Estimated by a model fitted to DFT

We ran estimated r2SCAN+rVV10 on a film of Pt3Sn(111) on tetragonal zirconia-structured HfO2(001) (remark: this method failed a lab check: a work of adhesion's change between two substrates) and found that its W_sep is 0.93 J/m^2.

When Pm-3m YPt3(100) on I4/mmm RbAgO(110) is calculated with estimated r2SCAN+rVV10 (remark: this method failed a lab check: work of separation), the W_sep is 1.16 J/m^2.

We ran estimated r2SCAN+rVV10 on ThGe(100) on ZnSb2O6(100) (remark: this method failed a lab check: work of separation) and found that its W_sep is 2.86 J/m^2.

When Cu3Al(001) on Ni3Si(111) is calculated with estimated r2SCAN+rVV10, the W_sep is 3.8 J/m^2.

We ran estimated r2SCAN+rVV10 on Cr(100) on In4Se3(010) (remark: this method failed a lab check: work of separation) and found that its W_sep is 1.16 J/m^2.

We ran estimated r2SCAN+rVV10 on PrPt2(110) on CuBr(110) (remark: this method failed a lab check: work of separation) and found that its W_sep is 1.64 J/m^2.

When NiAl(110) on Ti3AlC(110) is calculated with estimated r2SCAN+rVV10, the W_sep is 3.91 J/m^2.

When Cu3Ge(100) on Nb3Se4(11-20) is calculated with estimated r2SCAN+rVV10, the W_sep is 1.11 J/m^2.

When Cs2SnCl6(111) on ε-GaSe(0001) is calculated with estimated r2SCAN+rVV10, the W_sep is 0.24 J/m^2.

When Cmcm CaPtO3(011) on P63mc KSnAs(10-10) is calculated with estimated r2SCAN+rVV10, the W_sep is 1.57 J/m^2.

When P4/mmm CoPt(001) on I4/mmm TiH2(101) is calculated with estimated r2SCAN+rVV10, the W_sep is 4.07 J/m^2.

When Ni3Ge(111) on Ta5N6(0001) is calculated with estimated r2SCAN+rVV10, the W_sep is 3.09 J/m^2.